Values estimated by a neural network for known or invented materials:

When Nb3Sn on AlGaN2(0001) is calculated with ML-DFT-r2SCAN, the interfacial energy is 0.6 J m-2.

We ran ML-DFT-r2SCAN on the (001) surface plane of Cu<sub>2</sub>MgSnTe<sub>2</sub>S<sub>2</sub> (C2, monoclinic) (from the bulk band edges) and found that its valence band maximum below the vacuum level is 5.1 eV.

When a dilute Y solute in Zr (Pm-3n) is calculated with ML-DFT-r2SCAN, the E<sub>sol</sub> relative to the pure solute element is 0.5 eV.

When Sr on the Se site (Sr<sub>Se</sub>) in Sr<sub>2</sub>Sc<sub>2</sub>Se<sub>5</sub> (strontium scandium selenide) (Cmc2<sub>1</sub>, orthorhombic) is calculated with ML-DD-RSH-CAM (remark: further charges may be stable), the trap level E<sub>t</sub> − E<sub>v</sub> (+/0) is 2.3 eV.

We ran ML-DFT-r2SCAN on ReGaSi<sub>3</sub> (rhenium gallium silicide) (Pmna, orthorhombic) and found that its shear modulus is 115 GPa.

When P-6m2 MoC(10-11) on Im-3m Ta(110) is calculated with ML-r2SCAN+rVV10 (remark: this method failed a lab check), the work of separation per unit area is 5.1 J m-2.

We ran ML-r2SCAN+rVV10 with HSE06 band edges on the TaC(100)/monolayer MoSSe (S side down) junction (remark: this method failed a lab check) and found that its electron Schottky barrier is 0.2 eV.

We ran ML-r2SCAN with hybrid band edges on amorphous HoN on GaN (remark: a learned potential made the glass; this method failed a lab check; 4f levels left out) and found that its CBO (barrier for electrons) is 0.2 eV.